Q: What does ML-HSE06 with spin–orbit coupling give for Si0.0625Ge0.9375/AlAs0.75P0.25 on GaAs(110) (remark: this method failed a lab check)?
A: The VBO (Si₀.₀₆₂₅Ge₀.₉₃₇₅ − AlAs₀.₇₅P₀.₂₅) is 1.3 eV.

Q: What does ML-HSE06 with spin–orbit coupling give for the junction between Hg₀.₅₆₂₅Zn₀.₄₃₇₅S₀.₉₃₇₅Te₀.₀₆₂₅ and In₀.₈₇₅Al₀.₁₂₅As₀.₁₈₇₅P₀.₈₁₂₅, strained to InP (001) (remark: this method failed a lab check)?
A: The VBO (Hg₀.₅₆₂₅Zn₀.₄₃₇₅S₀.₉₃₇₅Te₀.₀₆₂₅ − In₀.₈₇₅Al₀.₁₂₅As₀.₁₈₇₅P₀.₈₁₂₅) is -0.2 eV.